Formula, Symmetry, System, Functional, Result
monoclinic ordered Rb1.5Na1.5Sn0.5Ge0.5Te3, C2/c, -, ML-r²SCAN, mean lattice thermal conductivity with one isotope of each element at 300 K by the Boltzmann equation in r2SCAN 0.30 W/(m K)
rhombohedral K2SrCaSe2O9, R-3m, at 300 K, ML-r²SCAN, isotopically pure lattice thermal conductivity 1.0 W/(m K)
tetragonal MgIn2SiP4, I-4, temperature: 300, ML-r²SCAN, mean lattice thermal conductivity with one isotope of each element at 300 K by the Boltzmann equation in r2SCAN 21 W/(m K)
monoclinic Ti3Al4In3PO17, P21, at 300 K, ML-r2SCAN+U, isotopically pure lattice thermal conductivity 3 W/(m K)
cubic beryllium sulphide, F-43m, temperature: 300, ML-r2SCAN+rVV10, mean lattice thermal conductivity with one isotope of each element at 300 K by the Boltzmann equation in r2SCAN 186 W/(m K)
orthorhombic Ga2ZrO4F2, Pnma, at 300 K, ML-r²SCAN, isotopically pure lattice thermal conductivity 6 W/(m K)
NaVN2, Pna21, -, ML-r²SCAN, mean lattice thermal conductivity with one isotope of each element at 300 K by the Boltzmann equation in r2SCAN 7 W/(m K)
tetragonal Bi4Mn3O8Cl2, I4/mmm, at 300 K, ML-r2SCAN+U+rVV10, isotopically pure lattice thermal conductivity 2.9 W/(m K)
tetragonal AgInAl2Te4, I-4, at 300 K, ML-r2SCAN+rVV10, isotopically pure lattice thermal conductivity 1.4 W/(m K)
monoclinic Mg2Sc3Ag3Sn3S16, P21/c, at 300 K, ML-r²SCAN, isotopically pure lattice thermal conductivity 1.2 W/(m K)
KLuCd2Te3S2, P21, -, ML-r2SCAN+rVV10, mean lattice thermal conductivity with one isotope of each element at 300 K by the Boltzmann equation in r2SCAN 0.7 W/(m K)
cubic CoPTe, P213, temperature: 300, ML-r²SCAN, mean lattice thermal conductivity with one isotope of each element at 300 K by the Boltzmann equation in r2SCAN 23 W/(m K)
orthorhombic sodium cobalt orthosilicate, Pmn21, at 300 K, ML-r2SCAN+U, isotopically pure lattice thermal conductivity 7 W/(m K)
triclinic magnesium diselenite, P-1, at 300 K, ML-r²SCAN, isotopically pure lattice thermal conductivity 2.9 W/(m K)
tetragonal KCu7In8S16, I-4, at 300 K, ML-r2SCAN+rVV10, isotopically pure lattice thermal conductivity 2.7 W/(m K)
triclinic Y3TiZnO8, P-1, at 300 K, ML-r²SCAN, isotopically pure lattice thermal conductivity 4 W/(m K)
CdGa2Se4, I-4, -, ML-r²SCAN, mean lattice thermal conductivity with one isotope of each element at 300 K by the Boltzmann equation in r2SCAN 5 W/(m K)
Sc2Ti3TeO12, Cmmm, temperature: 300, ML-r²SCAN, mean lattice thermal conductivity with one isotope of each element at 300 K by the Boltzmann equation in r2SCAN 9 W/(m K)
orthorhombic BaCaZnAs2, Cmc21, at 300 K, ML-r2SCAN+rVV10, isotopically pure lattice thermal conductivity 2.2 W/(m K)
tetragonal CaPbTeO6, P42nm, at 300 K, ML-r²SCAN, isotopically pure lattice thermal conductivity 8 W/(m K)
orthorhombic Ta6SiGe2O21, Cmmm, at 300 K, ML-r2SCAN+rVV10, isotopically pure lattice thermal conductivity 11 W/(m K)
monoclinic Ra4Gd3LuCu4Se12, C2/c, at 300 K, ML-r2SCAN+rVV10, isotopically pure lattice thermal conductivity 1.2 W/(m K)
Li3AuO2, P42/mnm, at 300 K, ML-r²SCAN, isotopically pure lattice thermal conductivity 4 W/(m K)
Be3MoN4, Pmn21, -, ML-r²SCAN, mean lattice thermal conductivity with one isotope of each element at 300 K by the Boltzmann equation in r2SCAN 36 W/(m K)
trigonal ZnInAg2F11, P31m, at 300 K, ML-r²SCAN, isotopically pure lattice thermal conductivity 2.1 W/(m K)
Ti2Al(PO4)2·2H2O, P-1, at 300 K, ML-r2SCAN+U, isotopically pure lattice thermal conductivity 7 W/(m K)
orthorhombic CoMgCrF7, Pnma, at 300 K, ML-r2SCAN+U, isotopically pure lattice thermal conductivity 4 W/(m K)
rhombohedral ordered Sr0.5Ba0.5Se0.5S0.5, R3m, at 300 K, ML-r2SCAN+rVV10, isotopically pure lattice thermal conductivity 6 W/(m K)
rhombohedral YbIn(BO3)2, R-3, at 300 K, ML-r²SCAN, isotopically pure lattice thermal conductivity 8 W/(m K)
tetragonal ordered Rb0.5K0.5MgSb, P4mm, temperature: 300, ML-r2SCAN+rVV10, mean lattice thermal conductivity with one isotope of each element at 300 K by the Boltzmann equation in r2SCAN 2.7 W/(m K)
orthorhombic TbPr8Dy7S24, Pnma, -, ML-r²SCAN, mean lattice thermal conductivity with one isotope of each element at 300 K by the Boltzmann equation in r2SCAN 1.5 W/(m K)
monoclinic NaAc3Ti2Sb2O14, P2/c, -, ML-r²SCAN, mean lattice thermal conductivity with one isotope of each element at 300 K by the Boltzmann equation in r2SCAN 1.9 W/(m K)